# Learned estimates of DFT results (not first-principles results)

formula & symmetry & system & method & remark & result \\
\hline
Mg$_3$Cu$_3$Zn$_2$B & No. 189 & - & ML-r2SCAN & - & formation energy -0.02 eV/atom \\
ZnSb$_2$ & No. 14 & - & ML-HSE06 & - & formation energy -0.09 eV/atom \\
MnP2O6 & Pmna & (210) surface, from the bulk band edges & ML-r2SCAN & - & ionization energy 7.25 eV \\
melt-quenched amorphous iron-nickel-hafnium (88 at.% Fe, 8 at.% Ni and 4 at.% Hf) & - & - & ML-r2SCAN & a learned potential made the glass & formation energy 0.09 eV/atom \\
Zn$_6$O$_5$F$_2$ & No. 119 & - & ML-DD-RSH-CAM with spin-orbit coupling & - & estimated band gap 4.59 eV \\
Cs$_2$Sn$_2$S$_3$ & No. 15 & - & ML-HSE06 & - & estimated band gap 2.26 eV \\
La$_7$Ni$_8$InO$_{16}$(O$_2$)$_8$ & No. 1 & - & ML-r²SCAN+U & - & estimated band gap 0.87 eV \\
Ag$_3$NbO$_4$ & No. 31 & - & ML-r2SCAN & - & mean electron effective mass 0.62 m_e \\
Mo(100)/1L MoSi$_2$N$_4$ contact & - & - & ML-r²SCAN+rVV10 with HSE06 band edges & this method failed a lab check & electron barrier -0.05 eV \\
β-BaO$_2$H$_2$(001)/hexagonal CaAgP(10$\bar{1}$0) interface & - & - & ML-r²SCAN+rVV10 with HSE06 band edges & - & valence offset (film less substrate) -4.58 eV \\
TbHP$_4$O$_{12}$ & No. 223 & - & ML-r2SCAN & - & formation energy -2.49 eV/atom \\
amorphous Ni63La35Ti2 & - & - & ML-r2SCAN & a learned potential made the glass & density 7.54 g/cm³ \\